Surrogate-model predictions

We ran estimated r2SCAN+rVV10 on a film of orthorhombic Pd3Te2(110) on orthorhombic Au2O3(100) (remark: this method failed a lab check: work of separation) and found that its work of separation W_sep is 2.17 J m⁻².